Output of a DFT surrogate for materials that may not exist (not calculations):

formula	space group	method	shear modulus [GPa]
orthorhombic intermetallic PuHf2FeRh	Amm2, No. 38	ML-r²SCAN	41.4
hexagonal SrCa3Zr4Te3Ir	P-62m, No. 189	ML-r²SCAN	34.3
rhombohedral intermetallic Sr3Ca5	R-3m, No. 166	ML-r²SCAN	7.0
orthorhombic Na2SrCaTa4O12	Immm, No. 71	ML-GGA-PBEsol	102